Learned estimates of DFT results for known or invented materials (not calculations):

In3Ga8Sn [P3m1] by ML-DFT-r2SCAN => stiffness matrix element C12 50 GPa
TiRh₅ [Cmmm, no. 65] by ML-DFT-r2SCAN => density of states at the Fermi level 0.96 per eV per atom
Rb₂PdF₄ [P4/mmm, no. 123], at 300 K by ML-DFT-r2SCAN => frequency below which phonons contribute 90% of κ_L 100 cm^-1
ordered Sr₀.₅Ca₀.₅Te₂ [P4/nbm, no. 125] by ML-r2SCAN+rVV10 and r2SCAN => dimensionless Fröhlich coupling strength for electrons 0.74
Zn4Ga2Fe9Ni3 [Cm] by ML-r2SCAN+rVV10 => ε_2^inter(3 eV) 12.9
LuTi7Ag2N8 [P-3m1] by ML-DFT-r2SCAN => ε_2^inter(2 eV) 8.7
Sr₄Ca₇Cu₂Si₂Ge₂S₁₄ [P3m1, no. 156] by an ML model of an independent-particle absorption spectrum (r2SCAN+rVV10, shifted to HSE06's gap) => n(589 nm) 2.63
TlScW₂O₈ [P-3m1, no. 164] by ML-DFT-HSE06 => estimated smallest direct band-gap energy E_g,dir 5.60 eV
Mg₅Ti₆Cu₄Po₂₀ [Pm, no. 6] by ML-DFT-r2SCAN => stiffness matrix element C66 18.9 GPa
AgBiMo₂O₈ [I-4m2, no. 119] by ML-DFT-r2SCAN => maximum effective transverse piezoelectric coefficient e_31,f 0.93 C m⁻²
Ba2Ag5AlS6 [C2/m] by ML-DFT-r2SCAN => stiffness matrix element C33 78 GPa
Nb₂Au₂ScBi [I-42d, no. 122] by ML-DFT-HSE06 => estimated smallest direct gap including spin–orbit coupling (SOC) 0.65 eV
cubic palladium (100)/orthorhombic ScAlN₂ (110) [wurtzite (10-10)] junction by ML-r2SCAN+rVV10 => closest atomic contact across the interface 2.06 Å
EuCr₂(P₂O₇)₂ [P-1, no. 2] by ML-r2SCAN+U => spin polarisation P(E_F) 100 %
Ta3VRh2 [P4/mmm] by ML-DFT-r2SCAN => cohesive energy with SOC 6.63 eV/atom
MgGa2SiN4 [I-42m], P on Si's site, in the growth that favours it most by ML-r2SCAN with HSE06 band edges (remark: further charges may be stable) => formation energy E_f of the defect with charge 0 for a Fermi level at the top of the valence band 1.70 eV